Formula & Space group & Method & Abbe number \\
\hline
Cs4Y3CrO3F13 & P-4 & ML-r2SCAN shifted to the HSE06 gap & 26.2 \\
PuTl2NaF6 & C2/m & ML-r2SCAN shifted to the HSE06 gap & 30.3 \\
SnIn2F8 & P-1 & ML-r2SCAN+rVV10 shifted to the HSE06 gap & 24.0 \\
Mg2MnRu2O8 & P-1 & ML-r2SCAN+U shifted to the HSE06 gap & 6.4 \\
C6H12BrSbO3 & P21 & ML-r2SCAN+rVV10 shifted to the HSE06 gap & 34.0 \\
UPu3Na12Se16 & P2/c & ML-r2SCAN+U shifted to the HSE06 gap & 7.9 \\
C7H11O15S2Sc3 & P-1 & ML-r2SCAN+rVV10 shifted to the HSE06 gap & 37.4 \\
MgScCsBr6 & P312 & ML-r2SCAN+rVV10 shifted to the HSE06 gap & 26.1 \\
Cs3Li2AlCr4O16 & I-42d & ML-r2SCAN shifted to the HSE06 gap & 19.0 \\
Sb10H9ClRu & P21/m & ML-r2SCAN+rVV10 shifted to the HSE06 gap & 6.3 \\
K3ScV2O8 & P-3m1 & ML-r2SCAN+rVV10 shifted to the HSE06 gap & 26.4 \\
TlCs4Cl5 & I4 & ML-r2SCAN shifted to the HSE06 gap+SOC & 30.4 \\
Sn2H41C25N5 & P-1 & ML-r2SCAN+rVV10 shifted to the HSE06 gap & 20.3 \\
SnBaBr4 & C2/m & ML-r2SCAN+rVV10 shifted to the HSE06 gap & 14.5 \\
(NH4)2Mo4O13 & P-1 & ML-r2SCAN+rVV10 shifted to the HSE06 gap & 24.3 \\
KSb3O4Cl2 & Amm2 & ML-r2SCAN shifted to the HSE06 gap & 18.2 \\
KRb5F6 & C2/m & ML-r2SCAN shifted to the HSE06 gap & 90 \\
NiFe2P2O8F2 & P1 & ML-r2SCAN+U shifted to the HSE06 gap & 16.4 \\
PaURbO6 & Imma & ML-r2SCAN shifted to the HSE06 gap & 25.0 \\
SrBe2Si2O7 & Pmn21 & ML-r2SCAN shifted to the HSE06 gap & 82 \\
C12H16N4Na & P63/mmc & ML-r2SCAN+rVV10 shifted to the HSE06 gap & 13.8 \\
RbNb3O6(SeO3)2 & Pbcm & ML-r2SCAN shifted to the HSE06 gap & 22.6 \\
C9H6VN8S2 & C2 & ML-r2SCAN+rVV10 shifted to the HSE06 gap & 18.7 \\
Sb2MnO2Se2 & P-4m2 & ML-r2SCAN shifted to the HSE06 gap & 6.5 \\